A machine-learned model estimated all of the following values to approximate the stated functional; they are not calculations or measurements. Some random noise has been added.

When arsenic occupying one Si site in the interfacial region of VGe2 (CrSi2 type)/SiGe(110) (remark: an idealized interface) is treated with ML-DFT-r2SCAN, the segregation energy (negative when the best interface site is more stable than a site inside the semiconductor) is -1.33 eV.
As for indium on a host lattice site at the interface of TaPt3 (relaxed from COD 1523695) on Si(110) (remark: an idealized interface), the segregation energy (minimum dopant energy over interface sites minus its energy within the semiconductor) with ML-DFT-r2SCAN comes out at -1.72 eV.
According to ML-DFT-r2SCAN, the segregation energy for a single copper interstitial at the interface of Si(111) with an overlayer of Ni3Sn4 (remark: an idealized interface) equals -1.7 eV.
For one zinc atom in place of a host Si atom at the interface between Hf4CuSi4 (relaxed from COD 7213544) and Si(110) (remark: an idealized interface), the ML-DFT-r2SCAN interface segregation energy (lowest-energy interface site minus semiconductor bulk site) is -2.0 eV.
With exchange and correlation described by ML-DFT-r2SCAN, the segregation energy (negative when the best interface site is more stable than a site inside the semiconductor) for the boron interstitial at the junction of Ti2Pd and SiGe(001) (remark: an idealized interface) is -3.3 eV.
In the case of nitrogen substituting for Ge at the Zr5Si3/Ge(110) interface (remark: an idealized interface), the segregation energy (best interface site versus semiconductor bulk, negative values favour pile-up) from ML-DFT-r2SCAN is about -2.9 eV.
For one titanium atom in an interstitial position at the junction of Na (bcc) and Si(110) (remark: an idealized interface), the dopant segregation energy (positive if the dopant prefers the semiconductor interior to every interface site) expected from ML-DFT-r2SCAN is -1.4 eV.
Checked the ML-DFT-r2SCAN interfacial segregation energy (energy at the preferred interface site, taking the semiconductor interior as zero) for the La5Si3/Ge(001) interface with interstitial copper (remark: an idealized interface) and got -1.56 eV.
Property: dopant segregation energy (best interface site relative to the semiconductor interior, negative if the interface is preferred); system: the Sc3Si5/SiGe(001) interface with an interstitial aluminum atom (remark: an idealized interface); ML-DFT-r2SCAN value: -2.1 eV.
Estimated segregation energy per atom (most stable interface position minus a position inside the semiconductor) for the Ge_Si substitutional defect placed at the Rh2Sn-on-Si(111) interface (remark: an idealized interface) (ML-DFT-r2SCAN): 0.08 eV.
Question: For one fluorine atom in an interstitial position located at the Si(001)/RhGe boundary (remark: an idealized interface), what is the best-site segregation energy (interface minus semiconductor interior) in ML-DFT-r2SCAN? Answer: about -1.9 eV.
The table lists the ML-DFT-r2SCAN solute segregation energy (energy with the dopant at its preferred interface site less that with it in the semiconductor) for the N_Si substitutional defect at the Si(001) face beneath a layer of Mo3Ga (relaxed from COD 4003990) (remark: an idealized interface) as -1.9 eV.
The segregation energy per atom (most stable interface position minus a position inside the semiconductor) for a single antimony atom replacing Ge at the buried interface of amorphous AlLaO3-covered Ge(001) (remark: an idealized interface; a learned potential made the glass), according to ML-DFT-r2SCAN, is 0.14 eV.
In this work, the dopant segregation energy (best interface site relative to the semiconductor interior, negative if the interface is preferred) for an interface between Yb and Si(111) containing the palladium interstitial (remark: an idealized interface) at the ML-DFT-r2SCAN level is -2.8 eV.
Estimated best-site segregation energy (interface minus semiconductor interior) for one chromium atom in an interstitial position at the interface of Mo on Si(110) (remark: an idealized interface) (ML-DFT-r2SCAN): -2.4 eV.
The ML-DFT-r2SCAN functional places the segregation energy (dopant energy at the best interface site minus that inside the semiconductor) for an extra lithium atom between lattice sites located at the Si(110)/HfW2 (relaxed from COD 1538989) boundary (remark: an idealized interface) at about -0.38 eV.
The ML-DFT-r2SCAN value of the interface segregation energy (lowest-energy interface site minus semiconductor bulk site) for beryllium on the Si sublattice at the junction of Hf2Ga3 (relaxed from COD 1522706) and Si(110) (remark: an idealized interface) is -2.7 eV.
Modelling the tin-on-Si substitution where ScGe meets Si(001) (remark: an idealized interface) with ML-DFT-r2SCAN, one finds that the interfacial dopant segregation energy is -0.19 eV.
